Provenance: each value below was estimated by a machine-learned model emulating the named method, and none was calculated or measured. Some random noise has been added.

Result for Se occupying one Si site located at the SiGe(110)/PdCu3 (relaxed from COD 5910109) boundary (remark: an idealized interface), ML-estimated r2SCAN level, dopant segregation energy: -2.1 eV.
With ML-estimated HSE06, the defect binding energy (pair and separate parts all uncharged, positive means bound) for one Br atom in place of a host Si atom and a vacancy on the Ge sublattice in adjacent positions in the SiGe lattice is 2.8 eV.
The interfacial work of separation (both surfaces relaxed, impurity retained by the one that binds it more strongly) obtained with ML-estimated r2SCAN+rVV10 for PtCoO2(01-12) (delafossite structure) coated with Al3Sc(111), with 7.4e14 C atoms per square centimetre at the boundary (remark: this method has passed no lab check, and failed one on pairs that react) is 1.64 J/m2.
For the film-substrate work of separation (including relaxation, with the impurity remaining on the surface where it is more stable) of the Ir(111)/Sr-ended orthorhombic perovskite-type SrHfO3(010) interface with F at 4.0 atoms per nm² (remark: this method failed a lab check: a work of adhesion's change between two substrates), ML-estimated r2SCAN+rVV10 yields 1.1 J/m2.
In the ML-estimated r2SCAN+rVV10 description of a layer of Au(001) on a substrate of rock salt-type TaC(001) with Ti impurities at 6.3e14 cm⁻² sandwiched between them (remark: this method has passed no lab check, and failed one on pairs that react), the relaxed adhesion energy (work per area to split the interface, minimized over which surface keeps the impurity) is about 2.9 J/m².
Entry for an interstitial Mo atom added to a dopant-vacancy complex of composition S4V in Ge: ML-estimated HSE06 capture energy (drop in energy on adding one neutral interstitial to the neutral cluster) = 2.2 eV.
For a system consisting of the first-neighbour pair formed by a single In atom replacing Ge and the Li_i defect in Ge (Fd-3m), the ML-estimated HSE06 pairing energy (isolated neutral defects minus neutral pair, positive if bound) is 1.21 eV.
